Approximate values: calculated results with some random noise added.

According to approximate r2SCAN, the energy of segregation per defect for a Σ = 13 (320) boundary in tungsten with two atoms missing (one from the expanded site, one from the compressed site) equals -3.15 eV.
System: a Σ11(113) Co GB with C inserted interstitially at position 1; functional: approximate r2SCAN (VASP, cutoff ev: 450, mesh ang: 32); energy of segregation per defect: -1.0 eV.
What does approximate r2SCAN (Ansatz, relaxing) give for the energy of segregation per defect of a Σ17(410) grain boundary in Cu with S at interstitial site 1? about -0.8 eV.
For a Σ13(320) CSL boundary in Cu with solute O placed interstitially at site no. 3, the energy of segregation per defect expected from approximate r2SCAN is -1.55 eV.
Approximate r2SCAN (Ansatz, on a learned potential's structure, mesh ang: 48) energy of segregation per defect for the Σ13(134) boundary of Cu with C segregated to both interstitial position 1 and the compact substitutional site: -0.96 eV.
Our approximate r2SCAN (Ansatz, relaxing) estimate of the energy of segregation per defect for the S-doped Co Σ5(210) GB (interstitial site 1) is -2.2 eV.
Here the energy of segregation per defect for a (10-11) grain boundary in Ru with C in hole 1, in a 2-fold cell is given by approximate r2SCAN (VASP, on a learned potential's structure, cutoff ev: 450, mesh ang: 32, semicore: True) as about -0.93 eV.
The approximate LDA (VASP, on a learned potential's structure, mesh ang: 21) energy of segregation per defect for a Σ17(223) boundary in iridium decorated with H in interstitial void 2, C in interstitial void 3, N in place of the loosely packed atom and P in place of the tightly packed atom is about -1.3 eV.
Result for a 2-fold supercell of the Σ5(310) GB in Mo containing O at interstitial position 1, approximate HSE06 (VASP, on a learned potential's structure, coarse mesh) level, energy of segregation per defect: about -2.12 eV.
The value we adopt for the approximate r2SCAN (VASP, on a learned potential's structure, cutoff ev: 450, mesh ang: 32, semicore: True) energy of segregation per defect of a (11-24) grain boundary in Ru with S in hole 2 is about -2.11 eV.
The approximate r2SCAN (Ansatz, on a learned potential's structure, grain ang: 13.5, mesh ang: 32, relaxed ang: 9) value of the energy of segregation per defect for a Σ27(115) grain boundary in Cu with substitutional S at the loose site (2-fold supercell) is about -0.37 eV.
